Task: estimate the ML-r2SCAN and HSE06 result for Cr1 Nd3 O7 Zn1 (P6₃, hexagonal).
Answer: ε_inf 4.23

Task: estimate the ML-HSE06 result for CsPdRuF8 (P-1).
Answer: ε_inf 2.72

Task: estimate the ML-HSE06 result for zinc metatitanate (Ia3̄d, cubic).
Answer: ε_inf 4.33

Task: estimate the ML-r2SCAN result for O38 Si8 Sr21 (I2₁2₁2₁, orthorhombic).
Answer: ε_inf 3.06